Neural-network predictions for possibly hypothetical materials

ML-r2SCAN+rVV10 run on Nb2Se9 (C2/c), (010) surface, from the bulk band edges finished: ionization energy = 5.03 eV
ML-r2SCAN+rVV10 run on tetragonal CuGaS2 (110) on orthorhombic La4O4Se3 (110) (remark: this method failed a lab check) finished: ideal work of separation = 0.92 J/m^2